Estimates, from a fitted model

Columns: ML-estimated Debye temperature [K]; ML-estimated thermal conductivity [W m⁻¹ K⁻¹]; ML-estimated atomic volume [Å³]
LaCdCu is 190 12 23.6
Yb2PtSi3 is 290 8.0 18.88
RhB₂ is 590 49 8.92
CePdGe₃ is 260 15 19.78
ScSi₃ is 590 30 15.98
ScAg₂Sn₂ is 220 23 21.2
Rb4In23 is 150 17 30.7
cubic MnGa₂ [Fm-3m] is 380 12 15.96